Machine-learning estimates, not calculations

Calculations on Pd(001) on Nb₂C(01−11) with estimated r2SCAN+rVV10 (remark: this method has passed no lab check, and failed one on pairs that react) yield a work of separation of 4.17 J/m². With estimated r2SCAN+rVV10, we obtain for α-Pt₂Si(112)/B2 VTc(110) a work of separation of 4.12 J/m². With estimated r2SCAN+rVV10, we obtain for cubic CoGa(110)/tetragonal Zr₉S₂(101) a work of separation of 3.3 J/m². Calculations on hexagonal Ti(0001)/pyrite-type PdAs₂(110) with estimated r2SCAN+rVV10 yield a work of separation of 3.63 J/m². Calculations on tetragonal BaNb₇O₉(001)/tetragonal TiSb₂(110) with estimated r2SCAN+rVV10 yield a work of separation of 1.03 J/m². With estimated r2SCAN+rVV10, we obtain for tetragonal AgInSe₂(110)/cubic Cs₂PbCl₆(110) a work of separation of 0.23 J/m². Calculations on tetragonal TiAl(001)/cubic AlAs(110) with estimated r2SCAN+rVV10 (remark: this method failed a lab check: work of separation) yield a work of separation of 2.85 J/m². Calculations on orthorhombic Cu₂SnTe₃(010)/hexagonal YB₂(10-10) with estimated r2SCAN+rVV10 yield a work of separation of 1.95 J/m². Calculations on cubic ScPt₃(100)/hexagonal Sc₅Si₃(0001) with estimated r2SCAN+rVV10 yield a work of separation of 4.03 J/m². Calculations on C15 PrMg₂(100)/tetragonal YSi₂(001) with estimated r2SCAN+rVV10 yield a work of separation of 2.41 J/m². With estimated r2SCAN+rVV10, we obtain for tetragonal Fe₂B(101)/orthorhombic Ca₂SnO₄(010) (remark: this method failed a lab check: work of separation) a work of separation of 2.18 J/m². Calculations on cubic Ir(110)/fluorite-type HgF₂(100) with estimated r2SCAN+rVV10 (remark: this method failed a lab check: work of separation) yield a work of separation of 2.47 J/m².